Surrogate-model predictions

formula	theory	remark	interface separation energy [J/m^2]
VN(100) on HfS3(001)	surrogate r2SCAN+rVV10	this method failed a lab check: work of separation	0.69
Pt3Si(110) on Na2HgO2(110)	surrogate r2SCAN+rVV10	this method failed a lab check: work of separation	1.19
In(101) on CuGaTe2(103)	surrogate r2SCAN+rVV10	this method failed a lab check: work of separation	0.83
LaBi(100) on Tb(10-11)	surrogate r2SCAN+rVV10	-	1.49